Estimated by a model fitted to DFT

Compound & Functional & Remark & Ideal work of separation (W_sep) [J/m^2] \\
\hline
P-421c Pd4Se(001) on Fd-3m C(100) & ML-estimated r2SCAN+rVV10 & this method failed a lab check: work of separation & 3.4 \\
film of SrMg₂Sb₂(0001) on Rb₂PtS₂(011) & ML-estimated r2SCAN+rVV10 & - & 0.43 \\
film of HfIr₃(111) on HgF₂(110) & ML-estimated r2SCAN+rVV10 & this method failed a lab check: work of separation & 2.85 \\
P63/mmc La(0001) on F-43m ZnS(111)B & ML-estimated r2SCAN+rVV10 & this method failed a lab check: work of separation & 1.99 \\
P6/mmm YB2(10-11) on Pm-3m NdHg(111) & ML-estimated r2SCAN+rVV10 & - & 2.2 \\
film of hexagonal ZnS(0001)A [4H polytype] on NaErS₂(0001) & ML-estimated r2SCAN+rVV10 & - & 0.45 \\
film of WC(101̄0) on cubic SrZrO₃(100) & ML-estimated r2SCAN+rVV10 & this method failed a lab check: work of separation & 1.16 \\
I41md NbP(101) on P-4m2 AlInP2(100) [zincblende (110)] & ML-estimated r2SCAN+rVV10 & this method failed a lab check: work of separation & 1.7 \\
film of LaNi₂(110) on Ca₂PI(101̄4) & ML-estimated r2SCAN+rVV10 & this method failed a lab check: work of separation & 1 \\
film of YbSi₂(112̄1) on CaHCl(001) & ML-estimated r2SCAN+rVV10 & this method failed a lab check: work of separation & 0.38 \\
film of LaSb(100) on Fe₃Al(100) & ML-estimated r2SCAN+rVV10 & - & 2.05 \\
Pnma ZrGe(110) on Pnma FeB(001) & ML-estimated r2SCAN+rVV10 & - & 2.55 \\